Estimates for ideal, clean interfaces

{"compound": "Pm-3m HoHg(111) on Cmcm ZrGe2(021)", "method": "ML-predicted r2SCAN+rVV10", "W_sep [J/m2]": 2.4}
{"compound": "D019 Ti3Al(10-10) on a monoclinic Ir4Si5(001) substrate", "method": "ML-predicted r2SCAN+rVV10", "W_sep [J/m2]": 4.2}
{"compound": "P63/mmc Mo2GaC(10-10) on Ccce AuSn4(001)", "method": "ML-predicted r2SCAN+rVV10", "W_sep [J/m2]": 1.4}
{"compound": "Fm-3m LaTe(100) on Pbam Y4C5(010)", "method": "ML-predicted r2SCAN+rVV10", "W_sep [J/m2]": 1.7}
{"compound": "P6/mmm HfB2(11-20) on Pm-3m Sr3BiN(100)", "method": "ML-predicted r2SCAN+rVV10", "remark": "this method failed a lab check: work of separation", "W_sep [J/m2]": 2.2}
{"compound": "α-Ti3SiC2(0001) on a TiSi2(001) (Fddd) substrate", "method": "ML-predicted r2SCAN+rVV10", "W_sep [J/m2]": 4.2}
{"compound": "P-3m1 Tm2O2S(0001) on I-42d AgGaS2(110)", "method": "ML-predicted r2SCAN+rVV10", "W_sep [J/m2]": 0.7}
{"compound": "B32 LiGa(111) on a cubic NaCl(100) substrate", "method": "ML-predicted r2SCAN+rVV10", "remark": "this method failed a lab check: work of separation", "W_sep [J/m2]": 0.4}
{"compound": "full-Heusler Co2FeGa(100) on a tetragonal InGaP2(100) [zincblende (110)] substrate", "method": "ML-predicted r2SCAN+rVV10", "remark": "this method failed a lab check: work of separation", "W_sep [J/m2]": 2.6}
{"compound": "tetragonal Hf2Si(001) on a hexagonal Zn(0001) substrate", "method": "ML-predicted r2SCAN+rVV10", "W_sep [J/m2]": 3.2}
{"compound": "Fm-3m Al(100) on P63/mcm Zr5Si3(10-10)", "method": "ML-predicted r2SCAN+rVV10", "W_sep [J/m2]": 3.5}
{"compound": "orthorhombic Y3Ge4(001) on a B2 PrHg(110) substrate", "method": "ML-predicted r2SCAN+rVV10", "W_sep [J/m2]": 1.7}
{"compound": "I4/mmm In(001) on Pa-3 MgTe2(100)", "method": "ML-predicted r2SCAN+rVV10", "remark": "this method failed a lab check: work of separation", "W_sep [J/m2]": 0.6}
{"compound": "orthorhombic Cs2S3(110) on a trigonal PtS2(0001) substrate", "method": "ML-predicted r2SCAN+rVV10", "W_sep [J/m2]": 0.3}
{"compound": "NaCl-type TbN(100) on a cubic Rb2O(111) substrate", "method": "ML-predicted r2SCAN+rVV10", "W_sep [J/m2]": 0.4}
{"compound": "cubic TaN(100) on an A15 W(100) substrate", "method": "ML-predicted r2SCAN+rVV10", "W_sep [J/m2]": 4.7}